| Crystal | Symmetry | Functional | α_dir(589 nm) [per μm] |
|---|---|---|---|
| hexagonal Sr2LaAlO5 | P-6, No. 174 | ML-r2SCAN shifted to the HSE06 gap | 0.0 |